# Values estimated by a neural network for materials that may not exist (not calculations)

[ML-HSE06+SOC] Cd0.4375Zn0.5625Se/In0.5625Ga0.4375As0.5625Sb0.4375 heterojunction (substrate: In0.4375Ga0.5625As(001)) (remark: this method failed a lab check): conduction band offset (In0.5625Ga0.4375As0.5625Sb0.4375 relative to Zn0.5625Cd0.4375Se) = -0.05 eV
[ML-HSE06+SOC] CdSe0.6875S0.3125/Ga0.5In0.5As heterojunction (substrate: InP(001)) (remark: this method failed a lab check): conduction band offset (In0.5Ga0.5As relative to CdS0.3125Se0.6875) = 0.03 eV